Output of a DFT surrogate for possibly hypothetical materials.

Calculations on Ca2ZrTiSi2O10 [No. 2] with ML-DFT-r2SCAN yield a CBM effective mass of 5.4 m0.
Calculations on InAl2Sb3 (indium aluminum antimonide) [No. 44] with ML-r2SCAN+rVV10 yield a CBM effective mass of 0.244 m0.
With ML-DFT-r2SCAN, we obtain for KYHf3CN4 [R-3m] a CBM effective mass of 0.42 m0.
Calculations on CsCr2In2NiF14 [P-1] with ML-r2SCAN+U yield a CBM effective mass of 2.29 m0.
Calculations on KAgMgS2 (potassium silver magnesium sulfide) [No. 13] with ML-r2SCAN+rVV10 yield a CBM effective mass of 0.42 m0.
With ML-DFT-r2SCAN, we obtain for Y3OsO7 (yttrium osmium oxide) [No. 63] a CBM effective mass of 1.91 m0.
With ML-DFT-r2SCAN, we obtain for Na2LiMn2Co3O10 [No. 59] a CBM effective mass of 2.41 m0.
With ML-r2SCAN+rVV10, we obtain for AgMgInSe3 (silver magnesium indium selenide) [No. 8] a CBM effective mass of 0.136 m0.
With ML-r2SCAN+rVV10, we obtain for SnSe7 [P-1] a CBM effective mass of 0.46 m0.
Calculations on NiCr(BO4)2 [No. 11] with ML-r2SCAN+U yield a CBM effective mass of 3.5 m0.
With ML-DFT-r2SCAN, we obtain for Pb2SnO6 (lead tin oxide) [No. 12] a CBM effective mass of 0.206 m0.
With ML-DFT-r2SCAN, we obtain for HfGe2N4 [No. 55] a CBM effective mass of 0.34 m0.